Estimates for ideal, clean interfaces

When I4/mmm MoSi2(001) on P63/mmc Sr(10-10) is calculated with ML-estimated r2SCAN+rVV10, the work of separation is 2.24 J/m².
We ran ML-estimated r2SCAN+rVV10 on a film of tetragonal Mo3B2 (110) on antifluorite potassium sulfide (110) (remark: this method failed a lab check: work of separation) and found that its work of separation is 1.1 J/m².
When a film of hexagonal cadmium sulfide (10-10) on trigonal InSiTe3 (0001) is calculated with ML-estimated r2SCAN+rVV10, the work of separation is 0.36 J/m².
When a film of trigonal tantalum hemicarbide (0001) on rhombohedral RbTmS2 (0001) is calculated with ML-estimated r2SCAN+rVV10 (remark: this method failed a lab check: work of separation), the work of separation is 0.4 J/m².
When a film of β-DyH2 (111) on delafossite PtCoO2 (0001) is calculated with ML-estimated r2SCAN+rVV10, the work of separation is 4.95 J/m².
When I4/mmm NbPd3(112) on Pm-3m HfRu(100) is calculated with ML-estimated r2SCAN+rVV10, the work of separation is 4.28 J/m².
When a film of tetragonal titanium aluminide (101) on orthorhombic Cu2SnTe3 (101) is calculated with ML-estimated r2SCAN+rVV10, the work of separation is 1.87 J/m².
When a film of cubic cadmium selenide (100) on matlockite-type barium hydride chloride (001) is calculated with ML-estimated r2SCAN+rVV10, the work of separation is 0.55 J/m².
When P63/mmc Ta2AlC(0001) on I4/mmm Cs2HgO2(110) is calculated with ML-estimated r2SCAN+rVV10 (remark: this method failed a lab check: work of separation), the work of separation is 2.64 J/m².
We ran ML-estimated r2SCAN+rVV10 on Pt(001) on CaTiO3(100) (orthorhombic perovskite structure) (remark: this method failed a lab check: a work of adhesion's change between two substrates) and found that its work of separation is 1.11 J/m².
When vanadium (110)/tin dioxide (100) is calculated with ML-estimated r2SCAN+rVV10 (remark: this method failed a lab check: a work of adhesion's change between two substrates), the work of separation is 5.22 J/m².
We ran ML-estimated r2SCAN+rVV10 on a film of cubic calcium (110) on body-centered cubic niobium (110) and found that its work of separation is 1.75 J/m².
When a film of cubic magnesium selenide (100) on tetragonal CZTSe (100) is calculated with ML-estimated r2SCAN+rVV10, the work of separation is 0.39 J/m².
We ran ML-estimated r2SCAN+rVV10 on P63/mcm Nb5N6(10-12) on P4/mmm CoPt(101) and found that its work of separation is 2.27 J/m².
We ran ML-estimated r2SCAN+rVV10 on a film of hexagonal zirconium (10-10) on monoclinic niobium triselenide (001) and found that its work of separation is 2.99 J/m².
When a film of orthorhombic Ti9Se2 (010) on fcc copper (111) is calculated with ML-estimated r2SCAN+rVV10, the work of separation is 2.33 J/m².